Properties predicted by machine learning for known or invented materials

ML-r2SCAN run on orthorhombic BaCa₂Rh [Cmcm], (110) face finished: electron work function = 2.35 eV
ML-HSE06 run on monoclinic CuO₆Ru₂Zn [C2/m] finished: predicted VBM–CBM gap = 1.44 eV
ML-r2SCAN run on tetragonal Co₂PbTi₃V₃Zr₂ [P4/mmm] finished: formation enthalpy = -0.15 eV atom⁻¹
ML-r2SCAN run on SiSe2 [I-4], (101) surface finished: surface energy per unit area = 0.41 J/m2